Estimates for ideal, clean interfaces

Crystal; Theory; Work of separation per unit area [J/m2]
ZrSiO4(100) on Sm2O2S(0001); estimated r2SCAN+rVV10; 1.65
Pm-3m YZn(111) on Fd-3m Pd13Te3(111); estimated r2SCAN+rVV10; 4.24
Ta4N5(100) on TiSb2(101); estimated r2SCAN+rVV10; 1.98
RuB2(110) on ZrGe(110); estimated r2SCAN+rVV10; 2.99